{"formula": "a-Ge₀.₄₇Al₀.₄₁Sc₀.₁₂O₁.₇₃₅", "xc": "ML-r2SCAN meta-GGA", "remark": "a learned potential made the glass", "estimated band gap Eg including band-tail states [eV]": 3.77}
{"formula": "amorphous Ge15As6Te30Se49", "xc": "ML-HSE06 hybrid DFT", "remark": "a learned potential made the glass", "estimated Eg excluding tail states [eV]": 1.83}
{"formula": "a-TiSiLaOxNy (Ti:Si:La = 56:35:9, O:N = 89:11)", "xc": "ML-HSE06 hybrid DFT", "remark": "a learned potential made the glass", "estimated band gap Eg including band-tail states [eV]": 3.57}
{"formula": "a-GeScMgOxNy (Ge:Sc:Mg = 60:20:20, O:N = 70:30)", "xc": "ML-r2SCAN meta-GGA", "remark": "a learned potential made the glass", "estimated band gap Eg including band-tail states [eV]": 2.89}
{"formula": "a-Ta₀.₆Si₀.₃₅In₀.₀₅O₂.₂₇₅", "xc": "ML-HSE06 hybrid DFT", "remark": "a learned potential made the glass", "estimated band gap Eg including band-tail states [eV]": 4.87}
{"formula": "a-Si₀.₆₅La₀.₂₇Al₀.₀₈O₁.₈₂₅", "xc": "ML-r2SCAN meta-GGA", "remark": "a learned potential made the glass", "estimated band gap Eg including band-tail states [eV]": 4.50}
{"formula": "a-Se₀.₇₅Te₀.₂₅", "xc": "ML-r²SCAN+D3", "remark": "a learned potential made the glass", "estimated Eg excluding tail states [eV]": 1.19}
{"formula": "a-SiLaSrYOxNy (Si:La:Sr:Y = 50:34:10:6, O:N = 85:15)", "xc": "ML-r2SCAN meta-GGA", "remark": "a learned potential made the glass", "estimated band gap Eg including band-tail states [eV]": 3.60}
{"formula": "a-S₇Sb₅Se₈₄Si₄", "xc": "ML-HSE06 hybrid DFT", "remark": "a learned potential made the glass", "estimated Eg excluding tail states [eV]": 2.13}
{"formula": "a-As₂S₇₄Si₁₃Te₁₁", "xc": "ML-r²SCAN+D3", "remark": "a learned potential made the glass", "estimated Eg excluding tail states [eV]": 1.92}
{"formula": "a-As₁₈Ge₁₂S₅₀Sb₂₀", "xc": "ML-HSE06 hybrid DFT", "remark": "a learned potential made the glass", "estimated Eg excluding tail states [eV]": 2.23}
{"formula": "a-Al₀.₅₁Mg₀.₃₂Si₀.₁₇O₁.₄₂₅", "xc": "ML-r2SCAN meta-GGA", "remark": "a learned potential made the glass", "estimated band gap Eg including band-tail states [eV]": 3.99}